Estimates from a network trained on simulations for possibly hypothetical materials (not simulated directly):

ML-r2SCAN+rVV10 run on fcc Ag(100) grown on cubic Bi4Si3O12(110) (remark: this method failed a lab check) finished: work of separation = 0.68 J/m²
ML-r2SCAN+rVV10 run on hexagonal Ti2InN(0001) grown on rhombohedral Bi2Te3(0001) (remark: this method failed a lab check) finished: work of separation = 2.35 J/m²
ML-r2SCAN+rVV10 run on hexagonal perovskite Ba5Nb4O15(0001) grown on TiO2(100) (P42/mnm) (remark: this method failed a lab check) finished: work of separation = 0.35 J/m²
ML-r2SCAN+rVV10 run on P63/mmc Re(10-10) on P63mc BeO(10-10), fit 2 (remark: this method failed a lab check) finished: work of separation = 1.30 J/m²
ML-r2SCAN+rVV10 run on tetragonal Pd4S(110) grown on rock-salt MgO(100) (remark: this method failed a lab check) finished: work of separation = 1.13 J/m²
ML-r2SCAN+rVV10 run on fcc Al(111) grown on tetragonal Ba4Sb2O(101) (remark: this method failed a lab check) finished: work of separation = 0.81 J/m²
ML-r2SCAN+rVV10 run on Pu2C3-type Y2C3(100) grown on TiO2(112) (I41/amd) (remark: this method failed a lab check) finished: work of separation = 1.74 J/m²
ML-r2SCAN+rVV10 run on monoclinic Pd5B2(100) grown on tetragonal CuInS2(110) (remark: this method failed a lab check) finished: work of separation = 1.65 J/m²